Surrogate-model predictions

* Ag(001)/BaO-ended BaZrO3(001) (cubic perovskite type): ML-predicted r²SCAN+rVV10 (remark: this method failed a lab check: a work of adhesion's change between two substrates) work of separation 0.61 J/m2
* cubic HoS(100)/tetragonal Ta2Si(211) interface: ML-predicted r²SCAN+rVV10 work of separation 1.99 J/m2